Surrogate-model predictions

At the ML-estimated DFT-HSE06 level, B on C's site next to F on C's site in 4H-SiC [P63mc] shows a binding energy (positive if they attract) (B_C(-1) + F_C(+1) → B_C–F_C(0)) of 1 eV.

According to surrogate DFT-HSE06, S on Si's site next to interstitial Cr in diamond cubic Si [Fd-3m] has a binding energy (positive if they attract) (S_Si(+1) + Cr_i(+1) → S_Si–Cr_i(+2)) of 0.43 eV.

According to ML-predicted DFT-HSE06, C on In's site next to interstitial Li in bixbyite In2O3 [Ia-3] has a binding energy (positive if they attract) (C_In(+1) + Li_i(+1) → C_In–Li_i(+2)) of 0.54 eV.

At the ML-DFT-HSE06 level, the H_i–Zr_Hf complex in m-HfO2 shows a binding energy (positive if they attract) (Fermi level at the conduction band's bottom) of 0 eV.

At the surrogate DFT-HSE06 level, the K_C–Be_C complex in cubic diamond (C) shows a binding energy (positive if they attract) (between neutral defects) of 7.15 eV.

At the surrogate DFT-HSE06 level, the V_Hf–La_Hf complex in HfZrO4 [#7] (alloy in an ordered configuration) shows a binding energy (positive if they attract) (between neutral defects) of 1.22 eV.

At the ML-predicted DFT-HSE06 level, F on O's site next to interstitial Mn in monoclinic ZrO2 [P21/c] shows a binding energy (positive if they attract) (between neutral defects) of 0.91 eV.

According to ML-predicted DFT-HSE06, the O_i–Zr_Al complex in AlN has a binding energy (positive if they attract) (between neutral defects) of 2.38 eV.

According to ML-DFT-HSE06, Sb on Ga's site next to Si on Ga's site in wurtzite GaN [P63mc] has a binding energy (positive if they attract) (Sb_Ga(+2) + Si_Ga(+1) + 2 e⁻ → Sb_Ga–Si_Ga(+1)) of -0.35 eV.